README: all listed values are machine-learned estimates of what the stated method would give and should not be cited as calculations or measurements. Some random noise has been added.

In the case of the Ag(001)/tetragonal zirconia-structured ZrO2(101) interface with B at an areal density of 11.7 nm^-2 (remark: this method failed a lab check: a work of adhesion's change between two substrates), the work of separation from surrogate r2SCAN+rVV10 is 1.1 J/m^2.
Method: surrogate r2SCAN+rVV10; property: interfacial work of separation (both surfaces relaxed, impurity retained by the one that binds it more strongly); structure: Re(0001) deposited over a sheet density of 1.3e15 H atoms per cm² on tetragonal zirconia-structured HfO2(101) (remark: this method failed a lab check: a work of adhesion's change between two substrates); value: 0.4 J/m^2.
We consider the interface between Pd(111) and Nb2O5(111) containing 1.1e15 atoms/cm² of F (remark: this method failed a lab check: a work of adhesion's change between two substrates), for which the surrogate r2SCAN+rVV10 work of separation (relaxed separated slabs minus the joined interface, per unit area, with the impurity on its preferred side) is 1.0 J/m^2.
Within surrogate r2SCAN+rVV10, the impurity-modified work of separation for Cu(001) on MgF2(110) with S at a coverage of 0.31 ML trapped beneath the film (remark: this method failed a lab check: a work of adhesion's change between two substrates) comes to about 0.35 J/m^2.
Turning to an interface holding 0.86 ML of Ti between Pd(111) and corundum-structured In2O3(11-20) (remark: not checked against measurements), the surrogate r2SCAN film-substrate work of separation (including relaxation, with the impurity remaining on the surface where it is more stable) amounts to 3.6 J/m^2.
Density functional theory with surrogate r2SCAN puts the interfacial work of separation (both surfaces relaxed, impurity retained by the one that binds it more strongly) for PdCoO2(01-12) covered first with 0.50 ML of B and then with CuPd(110) (remark: not checked against measurements) at 2.2 J/m^2.
The entry for the TiN(001)/NiGe(111) stack with a sheet density of 1.2e15 B atoms per cm² between the layers (remark: this method has passed no lab check, and failed one on pairs that react) records the surrogate r2SCAN+rVV10 work of separation after relaxation as about 1.7 J/m^2.
For a film of Pt3Sn(111) on Pd-terminated PdCoO2(0001) with Mn impurities at 7.9e14 cm⁻² at the interface (remark: this method has passed no lab check, and failed one on pairs that react), surrogate r2SCAN+rVV10 gives the interfacial work of separation (both surfaces relaxed, impurity retained by the one that binds it more strongly) as 4.5 J/m^2.
In surrogate r2SCAN+rVV10, the relaxed adhesion energy (work per area to split the interface, minimized over which surface keeps the impurity) associated with Au(001) on NaCl(110) with 9.1 atoms of Mn per square nanometre trapped beneath the film (remark: this method failed a lab check: a work of adhesion's change between two substrates) is 1.0 J/m^2.
The work of adhesion (energy per area to part the interface into relaxed surfaces, leaving the impurity where the energy is lower) for a film of Cr(110) on VC(110) with N impurities at 1.2e15 cm⁻² at the interface (remark: not checked against measurements), according to surrogate r2SCAN, is 3.0 J/m^2.
Our surrogate r2SCAN+rVV10 estimate of the work of separation (relaxed, with the impurity staying on whichever surface gives the lower energy) for TiN(001) on TiSi(210) with H impurities at 4.1e14 cm⁻² where the two meet (remark: this method has passed no lab check, and failed one on pairs that react) is 1.22 J/m^2.
At the surrogate r2SCAN+rVV10 level, the work of separation after relaxation for the Pt(001)-on-GaPO4(01-12) interface carrying H at 13.4 atoms per nm² (remark: this method failed a lab check: a work of adhesion's change between two substrates) is about 0.6 J/m^2.
The surrogate r2SCAN+rVV10 functional places the work of separation after relaxation for the Ir(111)/MoB2(01-12) junction incorporating N at an areal density of 5.8 nm^-2 (remark: this method has passed no lab check, and failed one on pairs that react) at 2.87 J/m^2.
Note on Pd(001)/polar orthorhombic hafnia-structured ZrO2(110) with 3.6e14 N atoms per square centimetre between film and substrate (remark: not checked against measurements): relaxed work of separation (cost per unit area of detaching the film, with the impurity on the more favourable face) with surrogate r2SCAN is 0.8 J/m^2.
